Output of a DFT surrogate for known or invented materials (not simulated directly).

Compound; Theory; Remark; Schottky barrier height for electrons [eV]
LaRh2 contact on Si(110); ML-r2SCAN with HSE06 band edges; this method failed a lab check; 0.58
LuSi contact on diamond(100); ML-r2SCAN with HSE06 band edges; this method failed a lab check; 4.32
MgCu2 contact on Si(110); ML-r2SCAN with HSE06 band edges; this method failed a lab check; 0.52
Nb4N5 contact on β-Ga2O3(001); ML-r2SCAN with HSE06 band edges; this method failed a lab check; 0.24
YNi contact on Ge(111); ML-r2SCAN with HSE06 band edges; this method failed a lab check; 0.43
NbAl3 contact on diamond(110); ML-r2SCAN with HSE06 band edges; this method failed a lab check; 4.40
HfMo2 contact on Si(111); ML-r2SCAN with HSE06 band edges; this method failed a lab check; 0.33
VZn3 contact on GaN(10-10); ML-r2SCAN with HSE06 band edges; this method failed a lab check; 1.08
ZrNi3 contact on ZnO(0001); ML-r2SCAN with HSE06 band edges; this method failed a lab check; -0.71
VIr3 contact on CdSe(000-1); ML-r2SCAN with HSE06 band edges; this method failed a lab check; 0.31
V5Si3 on O-terminated diamond(001); ML-r2SCAN with HSE06 band edges; this method failed a lab check; 3.19
TaCo2Ga contact on β-Ga2O3(100); ML-r2SCAN with HSE06 band edges; this method failed a lab check; 0.30